These calculated values have been blurred a little, so none is exact.

Density functional theory with approximate r²SCAN+rVV10 with HSE06 band edges puts the valence band offset Ev(AlTaO₄) − Ev(ScAlN₂) for Pbcn AlTaO4(010) on Pmc21 ScAlN2(110) [wurtzite (10-10)] at about -1.9 eV.
When Tl₂O(0001)/MgPdF₆(0001) is treated with approximate r²SCAN+rVV10 with HSE06 band edges, the valence band offset Ev(Tl₂O) − Ev(MgPdF₆) is 2.77 eV.
As for tetragonal GeO₂(101)/LaAsTe(100), the valence band offset Ev(GeO₂) − Ev(LaAsTe) with approximate r²SCAN+rVV10 with HSE06 band edges comes out at -2.92 eV.
Approximate r²SCAN+rVV10 with HSE06 band edges puts the valence band offset Ev(Cu₂GeS₃) − Ev(SnSe) for Cu₂GeS₃(010)/SnSe(100) (Pnma) at about 0.24 eV.
The predicted valence band offset Ev(Cu₂ZnSnS₄) − Ev(Ta₃N₅) for Cu₂ZnSnS₄(100)/Ta₃N₅(110), using approximate r²SCAN+rVV10 with HSE06 band edges, is about 1.65 eV.
Property: valence band offset Ev(Bi₄Te₃) − Ev(MgH₂); system: R-3m Bi4Te3(10-14) on P42/mnm MgH2(100); approximate r²SCAN+rVV10 with HSE06 band edges value: about 3.32 eV.
In this work, the valence band offset Ev(CaTe) − Ev(ZnTe) for CaTe(100)/ZnTe(110) at the approximate r²SCAN+rVV10 with HSE06 band edges level is about -0.55 eV.
Q: What is the approximate r²SCAN+rVV10 with HSE06 band edges valence band offset Ev(BN) − Ev(Ca₂Si) for hexagonal BN(0001)/Ca₂Si(100)? A: -4.90 eV.
For the valence band offset Ev(CaGeN₂) − Ev(Nb₂O₅) of CaGeN₂(100)/Nb₂O₅(100), approximate r²SCAN+rVV10 with HSE06 band edges yields 1.78 eV.
The approximate r²SCAN+rVV10 with HSE06 band edges data give the valence band offset Ev(SrWO₄) − Ev(As₂Te₃) for SrWO₄(001)/As₂Te₃(001) as about -3.47 eV.
The valence band offset Ev(AgInS₂) − Ev(LaP) for I-42d AgInS2(101) on Fm-3m LaP(100), according to approximate r²SCAN+rVV10 with HSE06 band edges, is about -1.37 eV.
